# Neural-network predictions for possibly hypothetical materials (not simulated directly)

Be3GaSi3P2N9 (Cc)
functional: ML-HSE06
predicted energy gap: 4.44 eV

Mg5SbP2 (P-1)
functional: ML-r2SCAN+rVV10
CBM effective mass: 0.36 m_e